Learned estimates of DFT results (not simulated directly)

When Bi2ZnSr (Cmcm) is calculated with ML-r2SCAN+rVV10, the magnetic moment is 0.00 μ_B/atom.
We ran ML-DFT (r2SCAN) on Co7Ge2Sb (I4/mmm) and found that its intensity reflection coefficient at 633 nm is 58 %.
When SnCe2Te4 (P2/m) is calculated with ML-r2SCAN+rVV10, the magnetic moment is 0.00 μ_B/atom.
We ran ML-DFT (r2SCAN) on Al2GaPtY2 (P4mm) and found that its imaginary part of the interband dielectric function at 5 eV is 9.